# Properties predicted by machine learning for known or invented materials

Calculations on the NaTe2F9 (01-1) surface (P-1) with ML-r2SCAN+rVV10 yield a VBM depth below vacuum of 8.40 eV. With ML-r2SCAN+rVV10, we obtain for the platinum tin selenide PtSn5Se4 (I4/mmm) a ΔE_f of -0.39 eV per atom. With ML-r2SCAN, we obtain for LiZnF3 (R-3) a static dielectric constant κ of 8.4. With ML-HSE06 with spin-orbit coupling where it matters, averaged at 300 K, over all directions, we obtain for Fr2Si4O9 (P63/m) (carriers: holes) a direction-averaged hole mass from HSE06 of 2.44 m_0.